Calculated results with some random noise added

{"compound": "zinc-blende gallium phosphide", "system": "Te_P", "method": "approximate HSE06", "remark": "the host may rearrange around Te_P(-1); at or just beyond a band edge in HSE06", "(1+/1-) charge transition level below the CBM [eV]": -0.29}
{"compound": "monoclinic zirconia", "system": "Ti_Zr–Mg_Zr center", "method": "approximate HSE06", "(2-/3-) charge transition level below the CBM [eV]": 0.66}
{"compound": "HfZrO4", "space_group": "Pc", "system": "Sc on Hf's site next to Sr on Hf's site, an ordered alloy", "method": "approximate HSE06", "(0/1-) charge transition level below the CBM [eV]": 4.83}
{"compound": "diamond cubic silicon", "space_group": "Fd-3m", "system": "Ni_i–Al_Si center", "method": "approximate HSE06", "remark": "at or just beyond a band edge in HSE06", "(1+/0) charge transition level below the CBM [eV]": 1.41}
{"compound": "α-alumina", "space_group": "R-3c", "system": "Ga_Al–C_O center", "method": "approximate HSE06", "remark": "C_O–Ga_Al(+4) may not be converged", "(4+/3+) charge transition level below the CBM [eV]": 6.52}
{"compound": "monoclinic HfO2", "space_group": "P21/c", "system": "Ti on Hf's site next to a vacancy of O", "method": "approximate HSE06", "(1-/2-) charge transition level below the CBM [eV]": 0.48}
{"compound": "beta-silicon nitride", "system": "Hf_Si–Al_Si center", "method": "approximate HSE06", "remark": "some electrons of Al_Si–Hf_Si(-2) may be the host's own", "(1-/2-) charge transition level below the CBM [eV]": -0.08}
{"compound": "wurtzite gallium nitride", "space_group": "P6_3mc", "system": "Zn_Ga–C_N center", "method": "approximate HSE06", "(4+/1-) charge transition level below the CBM [eV]": 2.61}
{"compound": "zinc-blende Si0.5Ge0.5", "system": "H_i–C_Si center, long-range-ordered alloy", "method": "approximate HSE06", "remark": "C_Si–H_i(-1) can rearrange into a lower defect; C_Si–H_i can rearrange into a lower defect", "(0/1-) charge transition level below the CBM [eV]": 0.19}
{"compound": "bixbyite In2O3", "space_group": "Ia-3", "system": "interstitial F", "method": "approximate HSE06", "remark": "F_i can rearrange into a lower defect", "(0/1-) charge transition level below the CBM [eV]": 1.63}